# A fitted model's guesses for real and hypothetical materials (not simulated directly)

ML-r2SCAN with HSE06 band edges gives As on In's site in CuMg2InS4 (I-42m) (remark: further charges may be stable) an ε(0/-) − Ev of 2.25 eV. an ML model of a learned potential gives a-As₁₉S₈₁ a specific mass of 2.43 g/cc. ML-DD-RSH-CAM gives Cu vacancy in Ba3CuPtO6 (R-3c) (remark: further charges may be stable) an ε(0/-) − Ev of 1.46 eV. ML-HSE06 with spin–orbit coupling gives the interface of HgMgS (6.25% Hg) with MgSeTe (31.25% Te), strained to Hg₀.₆₈₇₅Zn₀.₃₁₂₅Se (001) (remark: this method failed a lab check) a conduction band offset ΔEc (positive if lower in Hg₀.₀₆₂₅Mg₀.₉₃₇₅S) of 0.41 eV. ML-r²SCAN gives a-SiO₂/(Nd,Ce)Ox/a-HfO₂ (Nd:Ce = 75:25 in the interlayer) (remark: a learned potential made the glass; this method failed a lab check; the HfO2 is largely crystalline) a shift in threshold voltage of -0.537 V. ML-r2SCAN with HSE06 band edges predicts that NbCrN on SiGe(110) (remark: this method failed a lab check) has a φBn of 0.65 eV. ML-r²SCAN predicts that C₃H₁₈N₉O₈Ta (Pc) has an effective mass of a hole (m*h) of 10.2 mₑ. ML-r²SCAN gives Zr₉Ti₃In₆Sn₅C₇ (P3m1) a modulus of rigidity (G) of 70 GPa.